Task: estimate the ML-r2SCAN with HSE06 band edges result for a Cl substitutional on S (ClS) in stannite SnHgCu2S4 (remark: further charges may be stable).
Answer: ε(1-/0) − E_v 0.8 eV

Task: estimate the ML-r2SCAN with HSE06 band edges result for an Al substitutional on Si (AlSi) in Bi2Si2O7 (C2/m) (at the allowed chemical potentials that minimize its formation energy) (remark: further charges may be stable).
Answer: formation energy with the Fermi level at midgap -0.2 eV

Q: What does ML-r²SCAN give for Zr2Sc5Al5Pd12 intermetallic (Pc)?
A: The predicted energy band gap is 0.0 eV.

Q: What does ML-r²SCAN give for RbOCAs (Ima2)?
A: The formation energy is -0.9 eV/atom.

Task: estimate the ML-r2SCAN+rVV10 result for AgZn6InTe8 (silver zinc indium telluride) (P2_1).
Answer: isotope-pure κ_ph at T = 300 K, averaged over directions (BTE, r2SCAN) 4 W/mK

Task: estimate the ML-r2SCAN+rVV10 result for cubic ZrB12(110) grown on orthorhombic Rb2PtS2(011), lattice match 2 (remark: this method failed a lab check).
Answer: ideal work of separation 0.9 J m-2

Task: estimate the ML-HSE06 + SOC result for the interface of AlAs0.0625Sb0.9375 with In0.875Al0.125As, coherently strained to (001)-oriented AlAs0.0625Sb0.9375 (remark: this method failed a lab check).
Answer: ΔE_c (In0.875Al0.125As relative to AlAs0.0625Sb0.9375) -1.3 eV

Q: What does ML-r2SCAN+rVV10 with HSE06 band edges give for the Pt3Sn(111)–A-type sesquioxide-type La2O3(0001) interface?
A: The electron barrier height is 2.9 eV.

Task: estimate the ML-r²SCAN result for Sr6RhZn2 intermetallic (P2_1/c).
Answer: formation energy -0.2 eV/atom

Task: estimate the ML-r2SCAN+rVV10 result for Sn3GeS4 (Pmn2_1).
Answer: electron effective mass m* 0.4 mₑ

Q: What does ML-r2SCAN+rVV10 give for P-4m2 InGaSb2(100) [zincblende (110)] on I-42m Cu2ZnGeSe4(001) (remark: this method failed a lab check)?
A: The ideal work of separation is 0.5 J m-2.

Task: estimate the ML-r2SCAN with HSE06 band edges result for a missing Sn atom (VSn) in TiSnS4 (titanium tin sulfide) (P-3m1) (remark: further charges may be stable).
Answer: ε(1-/0) − E_v 0.7 eV

Task: estimate the ML-r²SCAN result for Y8AsP4S3 (R-3m).
Answer: predicted energy band gap 0.0 eV

Q: What does ML-r²SCAN give for Pd3PtAu2 intermetallic (Cmmm)?
A: The predicted energy band gap is 0.0 eV.

Task: estimate the ML-r2SCAN+rVV10 with HSE06 band edges result for the V(110)–zircon-type HfSiO4(100) interface.
Answer: electron barrier height 2.4 eV

Q: What does ML-r²SCAN give for amorphous SiO2/HfO2 with a mixed-oxide dipole layer (75% Bi, 25% Al) (remark: a learned potential made the glass; this method failed a lab check; the HfO2 is largely crystalline)?
A: The ΔV_T is -0.58 V.

Q: What does ML-r2SCAN+rVV10 give for orthorhombic HfSi(210) grown on tetragonal Sr2Nb5O9(001) (remark: this method failed a lab check)?
A: The ideal work of separation is 1.6 J m-2.

Task: estimate the ML-TASK result for Sn7Sc14Ca3Te2O7 (Ima2).
Answer: predicted energy band gap 0.0 eV

Task: estimate the ML model of a dielectric-dependent hybrid + SOC result for the interface of Ba0.5Ca0.5TiO3 with AgNb0.75Sb0.25O3, coherently strained to (001)-oriented SrTiO3 (remark: this method failed a lab check).
Answer: ΔE_v (Ba0.5Ca0.5TiO3 relative to AgNb0.75Sb0.25O3) -0.4 eV

Task: estimate the ML-r²SCAN result for melt-quenched amorphous zirconium yttrium strontium oxide (Zr0.46Y0.33Sr0.21O1.625) (remark: a learned potential made the glass).
Answer: zero-frequency dielectric constant 19

Q: What does ML-r2SCAN+rVV10 on a learned potential's paths give for Mg diffusion via vacancies in MgMnTe3 (magnesium manganese telluride) (P2/m) (ion charge: 3, path: the easiest)?
A: The migration barrier is 0.8 eV.

Q: What does ML-r²SCAN give for the (101) facet of SrAg2Si2 (strontium silver silicide) (I4/mmm)?
A: The workfunction is 2.4 eV.

Task: estimate the ML-r²SCAN result for Ba3InB3O9 (R-3).
Answer: effective mass (holes) 13 mₑ

Task: estimate the ML-r2SCAN+rVV10 result for AlCdSbSe (P2/c).
Answer: bulk elastic modulus 50 GPa